Machine-learning estimates, not calculations

ML-estimated r2SCAN+rVV10 run on hexagonal tungsten mononitride (10-10) deposited on rhombohedral KYS2(0001) (remark: this method failed a lab check: work of separation) finished: work of separation = 0.4 J/m²
ML-estimated r2SCAN+rVV10 run on rhombohedral arsenic(0001) deposited on cubic potassium hexachlorostannate (110) (remark: this method failed a lab check: work of separation) finished: work of separation = 0.2 J/m²